FeBi (P6_3/mmc, hexagonal)
functional: ML-r2SCAN+rVV10
formation energy: 0.3 eV atom⁻¹

MnCoPd2 (Imm2, orthorhombic)
functional: ML-r2SCAN
formation energy: -0.2 eV atom⁻¹

ullmannite-type BiIrS, temperature: 300
functional: ML-r2SCAN+rVV10
isotopically pure average lattice thermal conductivity at 300 K (r2SCAN, BTE): 19 W/m-K

Ag (001) on Ti-terminated TiB2 (0001)
functional: ML-r2SCAN+rVV10
remark: this method failed a lab check
ideal work of separation (W_sep): 3.3 J/m2

Pd4Ag4Au(1 1 0) (I4/mmm, tetragonal)
functional: ML-r2SCAN
surface formation energy: 1.3 J/m2

Pd (100)/Cu2S (101)
functional: ML-r2SCAN+rVV10 with HSE06 band edges
remark: this method failed a lab check
electron barrier height: 0.7 eV

Ca2Au5Sn(1 1 2) (I4mm, tetragonal)
functional: an ML model of the study of adsorption in HSE06 (starting from r2SCAN's structures)
adsorption energy E_ads of CO calculated with the HSE06 hybrid functional: -0.6 eV

P63mc CdS(10-10) on I4/mcm SrS2(001)
functional: ML-r2SCAN+rVV10 with HSE06 band edges
ΔEv (CdS relative to SrS2): -0.9 eV

MgMoPd6 (P4/mmm, tetragonal)
functional: ML-r2SCAN
shear elastic modulus: 80 GPa

In0.58Zn0.32Ga0.1O1.34 glass
functional: ML-r2SCAN
remark: a learned potential made the glass
static relative permittivity: 15

calcium disilicide (R-3m, rhombohedral)
functional: ML-r2SCAN
direction-averaged coefficient of linear thermal expansion (CLTE) at 300 K: 9 ppm/°C

Y3AlPb2S4 (P-1, triclinic)
functional: ML-r2SCAN+rVV10
shear elastic modulus: 26 GPa